ScVSb in F-43m, scandium interstitial migration, path: the easiest by ML-HSE06 on a learned potential's paths -> E_mig 0.65 eV
InTiVF6(001) surface in C2/c, from the bulk band edges by ML-r2SCAN+U -> VBM depth below vacuum 4.22 eV
crystalline Hf3Zr on amorphous Al2O3 with 2 O/nm² between them by ML-r²SCAN (remark: a learned potential made the glass) -> work per unit area to separate the interface without relaxation 3.41 J m⁻²
ZrSc2In3Pt10 in P2_1/c by ML-r²SCAN -> bulk elastic modulus 179 GPa
Nd2As4O9 in P-1 by ML-r²SCAN -> bulk elastic modulus 38.2 GPa
Cd0.5Mg0.5Se0.375Te0.625/In0.875Ga0.125As0.5625Sb0.4375 interface, coherently strained to (001)-oriented CdSe by ML-HSE06 with spin–orbit coupling (remark: this method failed a lab check) -> valence band offset (Cd0.5Mg0.5Se0.375Te0.625 relative to In0.875Ga0.125As0.5625Sb0.4375) -0.92 eV
Sb7S10 in R-3m by ML-r2SCAN+rVV10 -> modulus of rigidity 15.1 GPa
Rh6H2N3O7Tl in P2_1/c by ML-r2SCAN+rVV10 -> formation energy from the elements -0.66 eV/atom
Co3Ni8Pt4(310) surface in C2/m by ML-RPBE -> O adsorption energy (RPBE) 0.20 eV
BaS8 in C2 by ML-HSE06+D3 -> formation energy from the elements -0.45 eV/atom
CoSi2Bi(123) surface in Immm by ML-r2SCAN+rVV10 -> E_vac − EF 4.44 eV
BaRuGa2Al in P4/mmm by ML-r²SCAN -> estimated energy band gap 0.00 eV
Hf4ZnInN2 in P-6m2 by ML-r²SCAN -> modulus of rigidity 98 GPa
Ba3Zn3Sn3As2Se15 in Pmn2_1 by ML-r2SCAN and r2SCAN+rVV10 -> ion-clamped dielectric constant 7.41
VRh6Ge2 in P-62m by ML-r²SCAN -> plasma energy 2.64 eV
InxAl1−xP (x = 0.875)/In0.875Ga0.125As0.8125P0.1875 interface, coherently strained to (001)-oriented GaAs by ML-HSE06 with spin–orbit coupling (remark: this method failed a lab check) -> valence band offset (In0.875Al0.125P relative to In0.875Ga0.125As0.8125P0.1875) -0.60 eV